These calculated values have been blurred a little, so none is exact

| formula | symmetry | system | method | remark | result |
|---|---|---|---|---|---|
| monoclinic ZrO2 | - | Mg on Zr's site next to Nb on Zr's site | approximate HSE06 | the host may rearrange around Mg_Zr–Nb_Zr(+2); the host may rearrange around Mg_Zr(+1) | stabilization energy of the pair in Mg_Zr(+1) + Nb_Zr(+1) → Mg_Zr–Nb_Zr(+2) 0.02 eV |
| β-Ga2O3 | - | nearest-neighbour pair of the Mg-on-Ga substitution and one Zn atom in place of a host Ga atom | approximate HSE06 | - | binding energy for all-neutral constituents 0.16 eV |
| corundum (Al2O3) | - | single Zn atom replacing Al and Ti at a site normally held by Al on neighbouring sites | approximate HSE06 | - | binding energy for all-neutral constituents 3.57 eV |
| low quartz (SiO2) | - | nearest-neighbor pair of Ge on the Si site and Ge at a Si site | approximate HSE06 | - | E_B (neutral) -0.6 eV |
| wurtzite GaN | P63mc | Mg on Ga's site next to a vacancy of Ga | approximate HSE06 | Mg_Ga–v_Ga(-4) may not be converged; Mg_Ga–v_Ga can rearrange into a lower defect | fixed-charge binding energy for Mg_Ga(-1) + v_Ga(-3) → Mg_Ga–v_Ga(-4) -1.89 eV |
| β-Si3N4 | - | P at a site normally held by Si and a single O atom replacing N on neighbouring sites | approximate HSE06 | the host may rearrange around O_N(0) | E_B (neutral) 4.15 eV |
| 4H-SiC | - | complex of C substituting for Si and a Sc_Si substitution | approximate HSE06 | - | binding energy of the neutral pair 0.59 eV |
| baddeleyite-type HfO2 | - | Ba on Hf's site next to Lu on Hf's site | approximate HSE06 | the host may rearrange around Ba_Hf–Lu_Hf(0); the host may rearrange around Ba_Hf(0) | binding energy of the neutral pair 0.89 eV |
| romarchite (SnO) | - | complex of a single Na atom replacing Sn and Ga substituting for Sn at nearest-neighbour separation | approximate HSE06 | - | energy released by the reaction Ga_Sn(+1) + Na_Sn(-1) → Ga_Sn–Na_Sn(0) 0.3 eV |
| wurtzite ZnO | - | In substituting for Zn beside Cl substituting for O | approximate HSE06 | - | pair binding energy at total charge +2 -0.8 eV |
| HfZrO4 | Pc | Al at a Hf site next to F on the O site, an ordered alloy | approximate HSE06 | - | binding energy (positive if they attract) (Fermi level at the conduction band's bottom) 0.52 eV |
| zinc-blende ZnTe | - | Cl at a site normally held by Te with the V_Zn defect as its nearest neighbour | approximate HSE06 | - | binding energy of the neutral pair 2.94 eV |
| wurtzite AlN | - | C_N-Mg_Al pair | approximate HSE06 | - | binding energy in the neutral charge state 1.11 eV |
| MgO | Fm-3m | Ti on the Mg sublattice directly beside B at a site normally held by Mg | approximate HSE06 | B_Mg–Ti_Mg can rearrange into a lower defect | defect-pair binding energy for B_Mg(-1) + Ti_Mg(0) → B_Mg–Ti_Mg(-1) 0.34 eV |
| bixbyite In2O3 | Ia-3 | Ga substituting for In directly beside Sn occupying one In site | approximate HSE06 | - | binding energy evaluated at the conduction band's bottom -0.19 eV |
| zinc-blende GaSb | F-43m | nearest-neighbour configuration of Be substituting for Ga and a vacant Sb site | approximate HSE06 | v_Sb can rearrange into a lower defect | binding energy for all-neutral constituents 0.63 eV |